Estimated by a model fitted to DFT

| Crystal | Symmetry | System | Method | Migration barrier [eV] |
|---|---|---|---|---|
| monoclinic hafnium oxide | - | diffusion of interstitial vanadium, q=+2 | estimated r2SCAN | 2.93 |
| LiTaO3 | R3c | In migration by the interstitial mechanism, rhombohedral, charge +3 | ML-predicted r2SCAN | 2.49 |